Surrogate-model predictions

## I4̄ trinickel phosphide (101) deposited on P6₃/mmc tantalum disulfide (0001)
surrogate r²SCAN+rVV10 results
work of separation W_sep: 1.44 J/m²

## P3̄m1 erbium oxyselenide (0001) deposited on P1̄ Bi₄O₇ (010)
surrogate r²SCAN+rVV10 results
work of separation W_sep: 0.75 J/m²

## Pmn21 WTe2(001) on P213 CoSi(110)
surrogate r²SCAN+rVV10 results
work of separation W_sep: 0.62 J/m²

## Fm3̄m aluminum (110) deposited on P6/mmm zirconium diboride (112̄0)
surrogate r²SCAN+rVV10 results
work of separation W_sep: 3.1 J/m²

## P63/mmc Lu(10-10) on Cmcm ScSi(111)
surrogate r²SCAN+rVV10 results
work of separation W_sep: 2.31 J/m²

## Cmcm BaPd (010) deposited on P6/mmm LaZn₅ (0001)
surrogate r²SCAN+rVV10 results
work of separation W_sep: 1.59 J/m²

## Fm3̄m strontium oxide (100) deposited on I4̄ zinc indium selenide (001)
surrogate r²SCAN+rVV10 results
work of separation W_sep: 0.78 J/m²

## Cmcm zirconium disilicide (001) deposited on R3̄m RbTmS₂ (101̄4)
surrogate r²SCAN+rVV10 results
remark: this method failed a lab check: work of separation
work of separation W_sep: 0.88 J/m²